According to ML-r²SCAN, Bi₁₂Fe₄Nd [F222, No. 22] (remark: 4f levels left out) has a predicted band-gap energy of 0.0 eV.
According to ML-rev-vdW-DF2, C₁₃Cr₂Sc₃Ta₆Y₄ [C2/m, No. 12] has a predicted band-gap energy of 0.0 eV.
According to ML-r2SCAN+U, Na2InGaFe2F12 [P-3] has a predicted band-gap energy of 2.3 eV.
According to ML-r²SCAN, Mg3Ag3Sn8 [P21/m] has a predicted band-gap energy of 0.0 eV.
At the ML-r²SCAN level, Hf2CuSi2 [C2/m] shows a predicted band-gap energy of 0.0 eV.
At the ML-r²SCAN level, Ag₃Pd₃Sr₂ [C2/m, No. 12] shows a predicted band-gap energy of 0.0 eV.
According to ML-r2SCAN+rVV10, Ga₂IrSe₄ [P4/nnc, No. 126] has a predicted band-gap energy of 0.6 eV.
According to ML-r²SCAN, Hf₃Rh₂Ta [P4/mmm, No. 123] has a predicted band-gap energy of 0.0 eV.